Output of a DFT surrogate for real and hypothetical materials (not calculations):

Calculations on Cs vacancy in Cs4PbO3 (space group P21) (in the growth that favours it most) with ML-r²SCAN with HSE06 band edges (remark: further charges may be stable) yield an energy of defect formation with the Fermi level at the gap centre of 0.26 eV.

With ML-r²SCAN with HSE06 band edges, we obtain for In vacancy in InP (space group P42/mnm) (in the growth that favours it most) (remark: further charges may be stable) an energy of defect formation with the Fermi level at the gap centre of 2.71 eV.

With an ML model of the study of a defect (r²SCAN, against HSE06's band edges), we obtain for an interstitial fluorine atom in C5H5Cs (space group Pnma, orthorhombic) (remark: further charges may be stable) an energy of formation of the defect with the Fermi energy at the gap centre, in the growth limit that favours it of 1.77 eV.

Calculations on a substitutional strontium impurity at the indium site in ordered In0.75Ga0.25P (space group P-43m, cubic) with an ML model of the study of a defect (r²SCAN, against HSE06's band edges) (remark: further charges may be stable) yield an energy of formation of the defect with the Fermi energy at the gap centre, in the growth limit that favours it of 2.31 eV.